Estimated by a model fitted to DFT

| Crystal | Symmetry | System | Functional | Remark | Result |
|---|---|---|---|---|---|
| ordered ferroelectric HfZrO₄ | - | Mnᵢ diffusion, +2 charge state | estimated HSE06 | - | migration barrier 2.48 eV |
| monoclinic HfO₂ | P2₁/c, no. 14 | interstitial F adjacent to a C substitutional on Hf (Fᵢ–C(Hf)) | estimated HSE06 | shallow levels aren't counted | transition level above valence band (0/-1) 1.38 eV |
| B4 ZnO | - | K dopant on a Zn site adjacent to a Na dopant on a Zn site | ML-predicted HSE06 | shallow levels aren't counted | transition level above valence band (+1/0) 0.14 eV |
| bulk 2H-MoS₂ | - | Alᵢ diffusion, +3 charge state | ML-r2SCAN | - | migration barrier 1.17 eV |
| 4H-SiC | P6₃mc, no. 186 | Se substitutional on Si adjacent to an As substitutional on Si (Se(Si)–As(Si)) | ML-estimated HSE06 | shallow levels aren't counted | transition level above valence band (+2/+1) 1.63 eV |
| monoclinic ZrO₂ | - | Re substitutional on Zr adjacent to a Ge substitutional on Zr (Re(Zr)–Ge(Zr)) | ML-predicted HSE06 | - | binding energy (positive if they attract) (Ge_Zr(0) + Re_Zr(+1) → Ge_Zr–Re_Zr(+1)) 0.21 eV |
| GaAs | - | interstitial Na adjacent to antisite Ga on the As sublattice (Naᵢ–Ga(As)) | estimated HSE06 | - | binding energy (positive if they attract) (Ga_As(-1) + Na_i(+1) → Ga_As–Na_i(0)) 0.54 eV |
| monoclinic InGaZnO₄ | P2/m, no. 10 | interstitial vanadium adjacent to a B substitutional on Zn, alloy with ordered site occupancy | ML-HSE06 | shallow levels aren't counted | transition level above valence band (+2/+1) 2.53 eV |
| GaN | P63mc | Sn migration by the interstitial mechanism, wurtzite, charge 0 | ML-predicted r2SCAN | - | migration barrier 1.48 eV |
| α-quartz SiO2 | P3221 | Ba on Si's site next to Ga on Si's site | ML-predicted HSE06 | shallow levels aren't counted | transition level above valence band (-1/-2) 3.69 eV |
| hafnon (HfSiO₄) | - | interstitial Cl adjacent to a Cu substitutional on Hf (Clᵢ–Cu(Hf)) | ML-estimated HSE06 | shallow levels aren't counted | transition level above valence band (-2/-3) 4.64 eV |
| Pt | - | Vac(Pt)-mediated Pd(Pt) diffusion | surrogate r2SCAN | - | migration barrier 1.45 eV |
| YF3 | Pnma | Sn migration by the interstitial mechanism, orthorhombic, charge +2 | estimated r2SCAN | - | migration barrier 1.45 eV |
| diamond-cubic C | - | Agᵢ diffusion, +1 charge state | ML-estimated r2SCAN | - | migration barrier 2.9 eV |
| Si | - | interstitial vanadium adjacent to interstitial Mn | ML-HSE06 | shallow levels aren't counted | transition level above valence band (+1/0) 0.79 eV |
| anatase TiO₂ | - | Re substitutional on Ti adjacent to a Be substitutional on Ti (Re(Ti)–Be(Ti)) | ML-predicted HSE06 | - | binding energy (positive if they attract) (Be_Ti(-2) + Re_Ti(+3) → Be_Ti–Re_Ti(+1)) 0.94 eV |
| CuAu-I ordered InGaAs₂ | P4̄m2, no. 115 | In interstitial adjacent to a W substitutional on In (Inᵢ–W(In)), alloy with ordered site occupancy | ML-predicted HSE06 | shallow levels aren't counted | transition level above valence band (+2/+1) 0.45 eV |
| alpha-Al₂O₃ | - | O interstitial adjacent to a Ca substitutional on Al (Oᵢ–Ca(Al)) | ML-predicted HSE06 | shallow levels aren't counted | transition level above valence band (+2/+1) 0.36 eV |
| fluorite-type CoSi₂ | - | Vac(Si)-mediated Te(Si) diffusion | ML-predicted r2SCAN | - | migration barrier 2.22 eV |
| rhombohedral LaAlO₃ | - | Nb substitutional on La adjacent to a Hf substitutional on Al (Nb(La)–Hf(Al)) | ML-predicted HSE06 | - | binding energy (positive if they attract) (Hf_Al(+1) + Nb_La(-1) + e⁻ → Hf_Al–Nb_La(-1)) 0.63 eV |
| hexagonal La₂O₃ | P3̄m1, no. 164 | interstitial Li adjacent to a Zn substitutional on La (Liᵢ–Zn(La)) | estimated HSE06 | - | binding energy (positive if they attract) (Zn_La(-1) + Li_i(+1) → Zn_La–Li_i(0)) 0.77 eV |
| cubic ZnS | - | F substitutional on S adjacent to an Ag substitutional on Zn (F(S)–Ag(Zn)) | surrogate HSE06 | - | binding energy (positive if they attract) (Fermi level at the valence band's top) 0.6 eV |
| MgO | - | Pᵢ diffusion, +1 charge state | surrogate r2SCAN | - | migration barrier 1.31 eV |
| AlN | - | Be substitutional on Al adjacent to a Ba substitutional on Al (Be(Al)–Ba(Al)) | ML-predicted HSE06 | shallow levels aren't counted | transition level above valence band (+2/+1) 0.1 eV |